At the ML-r2SCAN level, amorphous ZrCuMoTa alloy (atomic ratio Zr:Cu:Mo:Ta = 42:36:18:4) (remark: a learned potential made the glass; the modulus is about 15% above a fully relaxed glass's) shows a Young's modulus (Y) of 87 GPa.
According to ML-r²SCAN+rVV10, a-GaGeAsSe (atomic ratio Ga:Ge:As:Se = 5:7:7:81) (remark: a learned potential made the glass) has a Young's modulus (Y) of 14.2 GPa.
At the ML-r²SCAN+rVV10 level, amorphous Hf75Zn13Y12 oxynitride with 11% N (remark: a learned potential made the glass) shows a Young's modulus (Y) of 142 GPa.
At the ML-r²SCAN+rVV10 level, a-Nb–Ta–O (20.9 at.% Nb, 7.7 at.% Ta and 71.4 at.% O) (remark: a learned potential made the glass) shows a Young's modulus (Y) of 70 GPa.
At the ML-r²SCAN+rVV10 level, amorphous N68In18Zr14 oxide (remark: a learned potential made the glass) shows a Young's modulus (Y) of 49.3 GPa.
According to ML-r²SCAN+rVV10, a-TeSe3 (remark: a learned potential made the glass) has a Young's modulus (Y) of 14.1 GPa.
At the ML-r2SCAN level, amorphous FeMoWB alloy (atomic ratio Fe:Mo:W:B = 66:8:4:22) (remark: a learned potential made the glass; the modulus is about 15% above a fully relaxed glass's) shows a Young's modulus (Y) of 184 GPa.
At the ML-r2SCAN level, amorphous Fe55P22Co12Ag11 (remark: a learned potential made the glass; the modulus is about 15% above a fully relaxed glass's) shows a Young's modulus (Y) of 125 GPa.
According to ML-r²SCAN+rVV10, amorphous Sb60Ag12S28 (remark: a learned potential made the glass) has a Young's modulus (Y) of 32.5 GPa.
At the ML-r²SCAN+rVV10 level, amorphous Si56B24Sc20 oxide (remark: a learned potential made the glass) shows a Young's modulus (Y) of 60 GPa.
At the ML-r²SCAN+rVV10 level, a-GeSbTeSe (atomic ratio Ge:Sb:Te:Se = 26:35:24:15) (remark: a learned potential made the glass) shows a Young's modulus (Y) of 28.5 GPa.
At the ML-r²SCAN+rVV10 level, amorphous Sb36Ge6Se42S16 (remark: a learned potential made the glass) shows a Young's modulus (Y) of 18.9 GPa.
According to ML-r²SCAN+rVV10, a-Si–Sn–Al–La–O (24.1 at.% Si, 4.1 at.% Sn, 3.1 at.% Al, 3.1 at.% La and 65.6 at.% O) (remark: a learned potential made the glass) has a Young's modulus (Y) of 70 GPa.
According to ML-r²SCAN+rVV10, a-Sn–Ga–Ge–O (26.8 at.% Sn, 6.2 at.% Ga, 1.4 at.% Ge and 65.6 at.% O) (remark: a learned potential made the glass) has a Young's modulus (Y) of 128 GPa.
At the ML-r²SCAN+rVV10 level, a-InS (atomic ratio In:S = 26:74) (remark: a learned potential made the glass) shows a Young's modulus (Y) of 26.9 GPa.
At the ML-r²SCAN+rVV10 level, amorphous Ti48Ta47Hf5 oxide (remark: a learned potential made the glass) shows a Young's modulus (Y) of 104 GPa.
According to ML-r²SCAN+rVV10, a-Sn–Si–Ga–O (24.2 at.% Sn, 5.5 at.% Si, 4.4 at.% Ga and 65.9 at.% O) (remark: a learned potential made the glass) has a Young's modulus (Y) of 113 GPa.
According to ML-r²SCAN+rVV10, a-Al–Ca–B–O (21.5 at.% Al, 11 at.% Ca, 9.7 at.% B and 57.8 at.% O) (remark: a learned potential made the glass) has a Young's modulus (Y) of 86 GPa.
At the ML-r²SCAN+rVV10 level, amorphous carbon (2.771 g/cm3) (remark: a learned potential made the glass) shows a Young's modulus (Y) of 519 GPa.
According to ML-r2SCAN, amorphous FeWB alloy (atomic ratio Fe:W:B = 67:2:31) (remark: a learned potential made the glass; the modulus is about 15% above a fully relaxed glass's) has a Young's modulus (Y) of 208 GPa.
According to ML-r²SCAN+rVV10, a-Bi–Si–Mg–O (33.1 at.% Bi, 4.7 at.% Si, 1.6 at.% Mg and 60.6 at.% O) (remark: a learned potential made the glass) has a Young's modulus (Y) of 46.1 GPa.
At the ML-r²SCAN+rVV10 level, a-Sn–Ga–In–Si–O (13.4 at.% Sn, 10.5 at.% Ga, 6.9 at.% In, 5.4 at.% Si and 63.8 at.% O) (remark: a learned potential made the glass) shows a Young's modulus (Y) of 111 GPa.
At the ML-r2SCAN level, a-LaMoBN (atomic ratio La:Mo:B:N = 19:8:7:66) (remark: a learned potential made the glass; the modulus is about 15% above a fully relaxed glass's) shows a Young's modulus (Y) of 72 GPa.
According to ML-r²SCAN+rVV10, amorphous Si45B35Al20 oxide (remark: a learned potential made the glass) has a Young's modulus (Y) of 54 GPa.
According to ML-r²SCAN+rVV10, a-MnMoH (atomic ratio Mn:Mo:H = 52:38:10, 2.418 g/cm3) (remark: a learned potential made the glass) has a Young's modulus (Y) of 154 GPa.
According to ML-r²SCAN+rVV10, amorphous SrFe alloy (atomic ratio Sr:Fe = 59:41, 2.382 g/cm3) (remark: a learned potential made the glass) has a Young's modulus (Y) of 30.9 GPa.
At the ML-r²SCAN+rVV10 level, amorphous In25S50Te25 (remark: a learned potential made the glass) shows a Young's modulus (Y) of 29.2 GPa.
According to ML-r²SCAN+rVV10, a-BaCH (atomic ratio Ba:C:H = 31:12:57, 1.973 g/cm3) (remark: a learned potential made the glass) has a Young's modulus (Y) of 39.8 GPa.
According to ML-r²SCAN+rVV10, amorphous In22Te78 (remark: a learned potential made the glass) has a Young's modulus (Y) of 22.1 GPa.
According to ML-r²SCAN+rVV10, a-Al–La–Si–O (22.9 at.% Al, 13.8 at.% La, 2.8 at.% Si and 60.6 at.% O) (remark: a learned potential made the glass) has a Young's modulus (Y) of 99 GPa.
At the ML-r2SCAN level, amorphous NiCoB alloy (atomic ratio Ni:Co:B = 69:6:25) (remark: a learned potential made the glass; the modulus is about 15% above a fully relaxed glass's) shows a Young's modulus (Y) of 144 GPa.
At the ML-r²SCAN+rVV10 level, amorphous N44Nb41Ni15 oxide (remark: a learned potential made the glass) shows a Young's modulus (Y) of 57 GPa.